None of the values below was calculated or measured; each is a machine-learned estimate of what the named method would yield. Some random noise has been added.

Question: For the Na interstitial at the SiGe(110) face beneath a layer of Gd (remark: an idealized interface), what is the segregation energy (energy change on moving the dopant from inside the semiconductor to its most stable interface site) in surrogate r2SCAN? Answer: -4.07 eV.
As for ZrN(001) (rock salt structure) coated with Cu(001), with 3.6 atoms/nm² of S at the boundary (remark: this method has passed no lab check, and failed one on pairs that react), the relaxed adhesion energy (work per area to split the interface, minimized over which surface keeps the impurity) with surrogate r2SCAN+rVV10 comes out at about 1.62 J/m².
Surrogate r2SCAN predicts the segregation energy (best interface site versus semiconductor bulk, negative values favour pile-up) for Al at an interstitial site at the interface of Ge(111) with an overlayer of TaSi2 (CrSi2 type) (remark: an idealized interface) to be -2.3 eV.
The surrogate HSE06 prediction for the neutral-pair binding energy of the first-neighbour pair formed by a single Ge vacancy and a single vanadium interstitial in SiGe, ordered as zinc blende (the real alloy is random) is 2.7 eV.
Using surrogate r2SCAN, we find that the interfacial dopant segregation energy for an interface between Er (hcp) and Si(001) containing Zn occupying one Si site (remark: an idealized interface) is about -2.37 eV.
Here the interstitial-to-cluster binding energy for a single Mo interstitial added to a complex of one vacancy and four Si on adjoining lattice sites in germanium (remark: all defects neutral) is given by surrogate HSE06 as 3.8 eV.
For the incremental binding energy (separate cluster and interstitial minus the combined complex, all neutral) for germanium containing a single Ru interstitial attached to a vacancy whose nearest neighbours include three Si, the surrogate HSE06 value is 4.7 eV.
Applied to the Na(110)/CrB-type TaB(111) stack with S at 2.5 atoms per nm² between the layers (remark: not checked against measurements), surrogate r2SCAN gives the impurity-modified work of separation as 1.2 J/m2.
The interfacial work of separation (both surfaces relaxed, impurity retained by the one that binds it more strongly) obtained with surrogate r2SCAN for the Pt(111)/HfO2(001) (baddeleyite structure) junction incorporating 7.6 atoms of S per square nanometre (remark: not checked against measurements) is 0.2 J/m2.
